Values estimated by a neural network (not calculations)

Calculations on the Fe4LuAs2 (110) surface [P42/mnm] with ML-RPBE yield a C adsorption energy (RPBE) of 2.09 eV. With ML-RPBE, we obtain for the Al3Zn (111) surface [Pm-3m] a S adsorption energy (RPBE) of -1.38 eV. With ML-RPBE, we obtain for the Ni6Ge2As (10-10) surface [P-62m] a C adsorption energy (RPBE) of 2.47 eV. Calculations on the FeCrSb2 (01-11) surface [P-3m1] with ML-RPBE yield an O adsorption energy (RPBE) of 0.21 eV. Calculations on the In2Ga4O9 (101) surface [C2/m] with an ML model of the study of adsorption in HSE06 (starting from r2SCAN+rVV10's structures) yield a hybrid-DFT (HSE06) adsorption energy for *Cl of 0.91 eV. With ML-RPBE, we obtain for the Rh5RuSb6 (310) surface [Pmc21] a H adsorption energy (RPBE) of -0.29 eV. Calculations on the Rh3Be2Si (010) surface [Cmmm] with ML-RPBE yield a H adsorption energy (RPBE) of -0.20 eV. With ML-RPBE, we obtain for the GaRh (110) surface [Pm-3m] an O adsorption energy (RPBE) of 0.92 eV. Calculations on the Ga2Pd (01-12) surface [P-3m1] with ML-RPBE yield a ΔE_ads(CO) at the RPBE level of -0.30 eV. With ML-RPBE, we obtain for the SnPd3Sr2 (21-31) surface [R-3m] an O adsorption energy (RPBE) of -0.40 eV. Calculations on the (100) surface of BiCu3SnS4 [Pm] with ML-RPBE yield a Cl adsorption energy (RPBE) of -0.13 eV. With an ML model of the study of adsorption in HSE06+D4 (starting from r2SCAN's structures), we obtain for the SnIr6ScB (100) surface [F-43m] an energy of adsorption of oxygen from D4-corrected HSE06 of -0.53 eV. With ML-RPBE, we obtain for the (0001) surface of Ti3ZnB4 [R32] a ΔE_ads(CO) at the RPBE level of -2.67 eV. With an ML model of the study of adsorption in HSE06 (starting from r2SCAN+rVV10's structures), we obtain for the (201) surface of AuS3 [P-4m2] a CO adsorption energy (HSE06) of -0.24 eV. Calculations on the Be25Ga3 (0001) surface [R-3m] with an ML model of the study of adsorption in HSE06+D4 (starting from r2SCAN's structures) yield an energy of adsorption of nitrogen from D4-corrected HSE06 of -1.63 eV. With ML-BEEF-vdW, on RPBE's structures, we obtain for the (001) surface of ZrMnSb [P4/nmm] an adsorption energy ΔE_ads of CO calculated with the BEEF-vdW functional of -0.88 eV. With an ML model of the study of adsorption in HSE06+D4 (starting from r2SCAN's structures), we obtain for the GaMn2Si (001) surface [P21] an energy of adsorption of hydrogen from D4-corrected HSE06 of -0.30 eV. With an ML model of the study of adsorption in HSE06 (starting from r2SCAN's structures), we obtain for the Ag3Sc2 (121) surface [P4/m] a hybrid-DFT (HSE06) adsorption energy for *H of -0.85 eV. Calculations on the AgRbSe3 (010) surface [C2/c] with ML-RPBE yield a S adsorption energy (RPBE) of 0.53 eV. With an ML model of the study of adsorption in HSE06+D4 (starting from r2SCAN's structures), we obtain for the TiCo3 (111) surface [Pm-3m] an energy of adsorption of fluorine from D4-corrected HSE06 of -1.55 eV. With ML-RPBE, we obtain for the SnCo4Ti (100) surface [F-43m] an O adsorption energy (RPBE) of -1.08 eV. With ML-RPBE, we obtain for the (111) surface of FeZnSn2 [P4/mmm] a H adsorption energy (RPBE) of -0.03 eV. Calculations on the (170) surface of GdSc [Cmcm] with ML-RPBE yield an O adsorption energy (RPBE) of -3.48 eV. Calculations on the RuGa3 (201) surface [P4/mbm] with ML-RPBE yield a H adsorption energy (RPBE) of -0.30 eV. Calculations on the (10-10) surface of Mn2WC [P63/mmc] with ML-DFT-r2SCAN yield a ΔE_H* (r2SCAN) of -0.80 eV. With ML-DFT-r2SCAN, we obtain for the PtRhLa4 (010) surface [C2/c] a ΔE_H* (r2SCAN) of -0.87 eV. With an ML model of the study of adsorption in HSE06+D4 (starting from r2SCAN+rVV10's structures), we obtain for the (010) surface of ZrSiRh2Au [Aea2] a CO adsorption energy (HSE06+D4) of -1.88 eV. With an ML model of the study of adsorption in HSE06+D4 (starting from r2SCAN's structures), we obtain for the (201) surface of Lu2Cu2Ag [P4/mbm] an energy of adsorption of nitrogen from D4-corrected HSE06 of -1.74 eV. Calculations on the (10-11) surface of Zn3Te8 [R-3] with an ML model of the study of adsorption in HSE06 (starting from r2SCAN's structures) yield an OH adsorption energy (HSE06) of 0.89 eV. With an ML model of the study of adsorption in HSE06+D4 (starting from r2SCAN's structures), we obtain for the PaSbS4 (100) surface [C2/m] a H2O adsorption energy (HSE06+D4) of -0.54 eV. Calculations on the InPd2Li3 (001) surface [I41/amd] with ML-DFT-r2SCAN yield a ΔE_CH3* (r2SCAN) of 0.50 eV. Calculations on the (10-11) surface of Ca2NiCu [P63/mmc] with ML-DFT-r2SCAN yield a ΔE_H* (r2SCAN) of -0.66 eV.